- amorphous S80Y11Ta9 oxide: an ML model of a learned potential density 3.40 g/cm³